FeP2O6 in C2/m | ML-r2SCAN+U and HSE06 | ε(0) 6.32
Ho4CdS7 in Cm | ML-r2SCAN and r2SCAN+rVV10 | ε(0) 23.7
TiSi in F-43m | ML-HSE06+D3 | ε(0) 24.0
SrBiO(PO4) in P-1 | ML-r2SCAN | ε(0) 11.5
VAsO4 in Pnma | ML-r2SCAN+U and HSE06 | ε(0) 9.6
Ca2Mo3O8 in P63mc | ML-r2SCAN+U and HSE06 | ε(0) 12.5
V2SnZnO8 in C2/m | ML-r2SCAN | ε(0) 11.4
W2As3TeSe3 in P312 | ML-r2SCAN and r2SCAN+rVV10 | ε(0) 12.5
Tm4Si2O7S3 in I41/amd | ML-r2SCAN and HSE06 | ε(0) 16.3
Ag2S4O6·2H2O in C2 | ML-r2SCAN | ε(0) 6.9
Ba7PtB6O18 in R-3 | ML-r2SCAN+U and HSE06 | ε(0) 10.7
Sn2SrB2O8 in Pnma | ML-r2SCAN | ε(0) 9.6
TlO in I4/mcm | ML-r2SCAN and r2SCAN+rVV10 | ε(0) 20.8
BaSrCu2S3 in C2/c | ML-r2SCAN and PBEsol+U | ε(0) 13.9
InNaSb4 in C2/c | ML-r2SCAN and r2SCAN+rVV10 | ε(0) 21.5
MoCdTeO6 in Pnma | ML-r2SCAN and r2SCAN+rVV10 | ε(0) 16.7